Neural-network predictions for materials that may not exist (not calculations):

According to ML-r²SCAN with hybrid band edges, a-Ta$_{0.7}$Lu$_{0.3}$O$_{2.2}$ deposited on GaP (remark: a learned potential made the glass; this method failed a lab check) has an electron barrier of 0.95 eV.
At the ML-r²SCAN with hybrid band edges level, a-Hf$_{0.7}$La$_{0.3}$O$_{1.85}$ deposited on 4H-SiC (remark: a learned potential made the glass; this method failed a lab check) shows an electron barrier of 0.68 eV.
According to ML-r²SCAN with hybrid band edges, amorphous La0.8Hf0.2O1.6 on GaN (remark: a learned potential made the glass; this method failed a lab check) has an electron barrier of 1.79 eV.
At the ML-r²SCAN with hybrid band edges level, amorphous Y2Si2O7 on GaN (remark: a learned potential made the glass; this method failed a lab check) shows an electron barrier of 2.74 eV.
At the ML-r²SCAN with hybrid band edges level, a-Sb$_{0.6}$Si$_{0.4}$O$_{1.4}$N$_{0.6}$ deposited on GaN (remark: a learned potential made the glass; this method failed a lab check) shows an electron barrier of 1.11 eV.
At the ML-r²SCAN with hybrid band edges level, a-Zr$_{0.8}$Sm$_{0.2}$O$_{1.38}$N$_{0.35}$ deposited on InAs (remark: a learned potential made the glass; this method failed a lab check; 4f levels left out) shows an electron barrier of 2.53 eV.
At the ML-r²SCAN with hybrid band edges level, a-ZrO$_2$ deposited on Ga$_2$AsSb (remark: a learned potential made the glass; this method failed a lab check) shows an electron barrier of 1.93 eV.
At the ML-r²SCAN with hybrid band edges level, a-Hf$_{0.7}$Ga$_{0.3}$O$_{1.85}$ deposited on InP (remark: a learned potential made the glass; this method failed a lab check) shows an electron barrier of 2.30 eV.
At the ML-r²SCAN with hybrid band edges level, a-Si$_{0.8}$Al$_{0.2}$O$_{0.76}$N$_{0.76}$ deposited on Si (remark: a learned potential made the glass; this method failed a lab check) shows an electron barrier of 2.06 eV.
According to ML-r²SCAN with hybrid band edges, a-Si$_3$N$_4$ deposited on 4H-SiC (remark: a learned potential made the glass; this method failed a lab check) has an electron barrier of 1.37 eV.
At the ML-r²SCAN with hybrid band edges level, amorphous Ti0.8Zr0.2O2 on GaN (remark: a learned potential made the glass; this method failed a lab check) shows an electron barrier of 0.67 eV.
According to ML-r²SCAN with hybrid band edges, amorphous Nb0.7Ti0.3O1.43N0.61 on InP (remark: a learned potential made the glass; this method failed a lab check) has an electron barrier of 0.81 eV.
At the ML-r²SCAN with hybrid band edges level, a-Y$_{0.6}$B$_{0.4}$O$_{1.29}$N$_{0.14}$ deposited on 1L WSe$_2$ (remark: a learned potential made the glass; this method failed a lab check) shows an electron barrier of 2.58 eV.
According to ML-r²SCAN with hybrid band edges, a-Zn$_{0.9}$Hf$_{0.1}$O$_{1.1}$ deposited on Si (remark: a learned potential made the glass; this method failed a lab check) has an electron barrier of -0.67 eV.
At the ML-r²SCAN with hybrid band edges level, a-Sr$_{0.8}$Si$_{0.2}$O$_{1.2}$ deposited on InP (remark: a learned potential made the glass; this method failed a lab check) shows an electron barrier of 2.25 eV.
At the ML-r²SCAN with hybrid band edges level, a-La$_{0.8}$P$_{0.2}$O$_{1.7}$ deposited on Si (remark: a learned potential made the glass; this method failed a lab check) shows an electron barrier of 2.43 eV.
According to ML-r²SCAN with hybrid band edges, amorphous Sc0.6Y0.4O1.5 on Si (remark: a learned potential made the glass; this method failed a lab check) has an electron barrier of 1.69 eV.
According to ML-r²SCAN with hybrid band edges, a-Si$_{0.7}$Y$_{0.3}$O$_{1.85}$ deposited on Ge (remark: a learned potential made the glass; this method failed a lab check) has an electron barrier of 3.78 eV.
At the ML-r²SCAN with hybrid band edges level, a-MgSiO$_3$ deposited on GaN (remark: a learned potential made the glass; this method failed a lab check) shows an electron barrier of 3.03 eV.
At the ML-r²SCAN with hybrid band edges level, a-Sc$_{0.7}$Y$_{0.3}$O$_{0.91}$N$_{0.39}$ deposited on GaAs (remark: a learned potential made the glass; this method failed a lab check) shows an electron barrier of 1.43 eV.
At the ML-r²SCAN with hybrid band edges level, a-Ba$_{0.8}$Sc$_{0.2}$O$_{1.1}$ deposited on 1L WSe$_2$ (remark: a learned potential made the glass; this method failed a lab check) shows an electron barrier of 2.59 eV.
At the ML-r²SCAN with hybrid band edges level, a-NdO$_{1.71}$Zn$_{0.19}$ deposited on InGaAs$_2$ (remark: a learned potential made the glass; this method failed a lab check; 4f levels left out) shows an electron barrier of 2.38 eV.
At the ML-r²SCAN with hybrid band edges level, a-Si$_{0.8}$Al$_{0.2}$O$_{1.38}$N$_{0.35}$ deposited on 4H-SiC (remark: a learned potential made the glass; this method failed a lab check) shows an electron barrier of 2.27 eV.
At the ML-r²SCAN with hybrid band edges level, amorphous BeO on InAs (remark: a learned potential made the glass; this method failed a lab check) shows an electron barrier of 4.78 eV.
According to ML-r²SCAN with hybrid band edges, a-Si$_{0.8}$Nb$_{0.2}$O$_{1.8}$N$_{0.2}$ deposited on InAs (remark: a learned potential made the glass; this method failed a lab check) has an electron barrier of 3.32 eV.
According to ML-r²SCAN with hybrid band edges, a-Si$_{0.9}$P$_{0.1}$S$_{2.05}$ deposited on SiGe (remark: a learned potential made the glass; this method failed a lab check) has an electron barrier of 2.24 eV.
According to ML-r²SCAN with hybrid band edges, a-Y$_{0.5}$Ta$_{0.5}$O$_{1.71}$N$_{0.19}$ deposited on GaAs (remark: a learned potential made the glass; this method failed a lab check) has an electron barrier of 1.45 eV.
At the ML-r²SCAN with hybrid band edges level, a-Sr$_{0.8}$La$_{0.2}$O$_{1.1}$ deposited on 1L WSe$_2$ (remark: a learned potential made the glass; this method failed a lab check) shows an electron barrier of 2.56 eV.
According to ML-r²SCAN with hybrid band edges, a-La$_{0.6}$Ba$_{0.4}$O$_{1.3}$ deposited on GaN (remark: a learned potential made the glass; this method failed a lab check) has an electron barrier of 1.31 eV.
At the ML-r²SCAN with hybrid band edges level, a-LuTaO$_4$ deposited on 4H-SiC (remark: a learned potential made the glass; this method failed a lab check) shows an electron barrier of 0.37 eV.
According to ML-r²SCAN with hybrid band edges, a-Nb$_{0.9}$B$_{0.1}$O$_{2.4}$ deposited on 4H-SiC (remark: a learned potential made the glass; this method failed a lab check) has an electron barrier of -0.16 eV.
According to ML-r²SCAN with hybrid band edges, amorphous Nb0.8Ti0.2O1.46N0.63 on Ga2AsP (remark: a learned potential made the glass; this method failed a lab check) has an electron barrier of -0.19 eV.